Estimated by a model fitted to DFT

Task: estimate the ML-predicted HSE06 result for Ca replacing a Zr atom next to Cu at a Hf site in Hf0.5Zr0.5O2 in hafnia's polar orthorhombic form, with Hf and Zr in alternate (001) planes (remark: shallow levels aren't counted).
Answer: energy of the -3/-4 transition above the valence band top 2.21 eV

Q: What does estimated HSE06 give for Na substituting for Hf next to one Y atom in place of a host Hf atom in monoclinic HfO2 (remark: shallow levels aren't counted)?
A: The -2/-4 ionization level above the VBM is 2.02 eV.